Surrogate-model predictions

With ML-estimated HSE06, we obtain for interstitially diffusing Bi with charge +3 in GeO2 (rutile) a migration enthalpy of 1.86 eV.
Calculations on a complex of palladium at a silicon site and interstitial silicon in Si-I with ML-HSE06 (remark: shallow levels aren't counted) yield a CBM-referenced depth of ε(+2/+1) of 0.99 eV.
Calculations on a N_i interstitial beside a Sc atom occupying a Hf site in monoclinic HfO2 with surrogate HSE06 yield a binding energy for Sc_Hf(-1) + N_i(-1) → Sc_Hf–N_i(-2) of -0.09 eV.
With ML-estimated HSE06, we obtain for the nearest-neighbour pair of a single Cu interstitial and the O interstitial in α-Al2O3 (remark: shallow levels aren't counted) a ε(+1/0) above the valence band maximum of 3.74 eV.